## monoclinic Hg2Cu2In6Zr5Y18 in Cm
ML-r2SCAN results
second-order elastic constant C44: 36 GPa

## tetragonal Ag2Os3Er5 in P4/mmm
ML-r2SCAN results
second-order elastic constant C44: 49 GPa